Task: estimate the ML-r2SCAN meta-GGA result for Ir9Ti2Ca3 (space group Immm).
Answer: ħω_p 2.98 eV

Q: What does ML-r2SCAN meta-GGA give for MoBi2O6 (space group Pca21) (for T = 300 K)?
A: The phonon thermal conductivity of the isotopically pure crystal is 1.65 W/(m·K).

Task: estimate the ML-HSE06 hybrid DFT result for a Vac(Bi) center in Bi2ErO4F (space group P4/mmm) (remark: further charges may be stable; 4f levels left out).
Answer: (+/0) thermodynamic transition level above the valence band edge 0.89 eV

Task: estimate the ML-r2SCAN meta-GGA result for Pt3Ca4 (space group I-43d).
Answer: shear modulus μ 22.2 GPa